ML-hybrid DFT (HSE06) gives a strontium vacancy (VSr) in Sr₃Nb₂O₈ [R3̄m, rhombohedral] (remark: further charges may be stable) a (0/-1) acceptor level below the conduction band of 4.90 eV. ML-hybrid DFT (HSE06) predicts that a nitrogen substitutional on oxygen (NO) in SnCa₆O₈ [Fm3̄m, cubic] (remark: further charges may be stable) has a (0/-1) acceptor level below the conduction band of 2.46 eV. ML-r2SCAN with HSE06 band edges gives a potassium substitutional on barium (KBa) in Ba₂MgB₂O₆ [R3̄m, rhombohedral] (remark: further charges may be stable) a (0/-1) acceptor level below the conduction band of 5.72 eV. ML-r2SCAN with HSE06 band edges gives a scandium-on-silicon antisite defect (ScSi) in scandium oxyorthosilicate [Pnnm, orthorhombic] (remark: further charges may be stable) a (0/-1) acceptor level below the conduction band of 5.08 eV. ML-r2SCAN with HSE06 band edges predicts that a niobium-on-lithium antisite defect (NbLi) in NbLi₃S₄ [P4̄3m, cubic] (remark: further charges may be stable) has a (0/-1) acceptor level below the conduction band of 0.30 eV. ML-DD-RSH-CAM predicts that a fluorine vacancy (VF) in MgPbF₄ [Cmc2₁, orthorhombic] (remark: further charges may be stable) has a (0/-1) acceptor level below the conduction band of 1.47 eV. ML-r2SCAN with HSE06 band edges predicts that a nitrogen substitutional on oxygen (NO) in SrCa₂TeO₆ [R3̄, rhombohedral] (remark: further charges may be stable) has a (0/-1) acceptor level below the conduction band of 2.73 eV. ML-r2SCAN with HSE06 band edges gives a silicon substitutional on boron (Si_B) in VBO₄ [C2/c, monoclinic] (remark: further charges may be stable) a (0/-1) acceptor level below the conduction band of 0.21 eV.